# Properties predicted by machine learning for materials that may not exist (not calculations)

Formula, Symmetry, Functional, Stiffness matrix element C13 [GPa]
Ga3InPd4La2, "P-4m2, #115", ML-r²SCAN, 99
Rh2BiInMn2S8, "P-1, #2", ML-r²SCAN, 45
Al4PtPd3Sr2, "P-4m2, #115", ML-r²SCAN, 85
TcRuBiO6, "P-31c, #163", ML-r²SCAN, 109
Al4CrZn, "P3m1, #156", ML-r²SCAN, 47
NbLaBa2Te3O3, "C2/c, #15", ML-r²SCAN, 28
Ga3La6Sr2, "P-62m, #189", ML-r²SCAN, 20
Al3Cu7Ba2, "P2/m, #10", ML-r²SCAN, 49
Na2C2, Immm, ML-r²SCAN, 17
Ba2InNi4Ge3, P-4m2, ML-r²SCAN, 63
P2H10N2Nd2O16Cr4, "P-1, #2", ML-r2SCAN+rVV10, 44
Ni4Cd2SiP3, "P4mm, #99", ML-r²SCAN, 102
Ag9InZn12La2Ba6, "P-4m2, #115", ML-r²SCAN, 37
Zn2Eu2As3, "C2/m, #12", ML-r²SCAN, 34
V3Nb7Sb8, "P6/mmm, #191", ML-r²SCAN, 61
Os2Y, "P63/mmc, #194", ML-r²SCAN, 174